At the ML-hybrid DFT (HSE06) level, orthorhombic TiV2O4 in Imma, No. 74 shows a predicted band gap of 1.19 eV.
At the ML-DFT (r2SCAN) level, ThCo3C in Pm-3m shows a bulk modulus of 181 GPa.
According to ML-DFT (r2SCAN), the (11-20) surface of Dy2Fe6Sn3Ge3 in P63/mmc has a work function of 3.94 eV.
At the ML-r2SCAN with HSE06 band edges level, Al on Zn's site in Mg2ZnS3 in Cc (in the growth that favours it most) (remark: further charges may be stable) shows a formation energy with Fermi level in mid gap of -0.58 eV.
According to ML-DFT (r2SCAN), hexagonal La7Pt5Mn6Ge3 in P-6, No. 174 has a predicted band gap of 0.00 eV.
According to ML-DFT (r2SCAN), a dilute solid solution of lanthanum in cubic Al (aluminium) in Fm-3m, No. 225 has a heat of solution from its element of 0.45 eV.
According to ML-r2SCAN+rVV10, monoclinic Cs2ZrTe3 in C2/m, No. 12 has a predicted band gap of 1.11 eV.
At the ML-DFT (r2SCAN) level, rhombohedral Ca8ScIn15O32 in R-3m, No. 166 shows a bulk modulus of 131 GPa.
According to ML-HSE06 + SOC, AlP0.875Sb0.125/Al0.3125Ga0.6875As on ZnSe(001) (remark: this method failed a lab check) has a hole barrier from the first layer into the second of -0.37 eV.
According to ML-DFT (r2SCAN), orthorhombic Fe5ZnPt6 in Cmmm, No. 65 has a plasma frequency of 5.80 eV.
According to ML-HSE06 + SOC, In0.875Al0.125As/In0.8125Al0.1875As on InP(001) (remark: this method failed a lab check) has an electron barrier from the first layer into the second of 0.09 eV.
According to ML-DFT (r2SCAN), crystalline Ti3Tl on amorphous HfO2 (remark: a learned potential made the glass) has a unrelaxed work of separation of 3.40 J/m².